Predictions of a model fitted to DFT (not calculations)

compound & theory & remark & estimated optical band gap E$_g$ from the Tauc plot [eV] \\
\hline
amorphous Zr37Si33Hf25Ti5 oxide & ML-r2SCAN with HSE06's shift & a learned potential made the glass; this method failed a lab check & 4.88 \\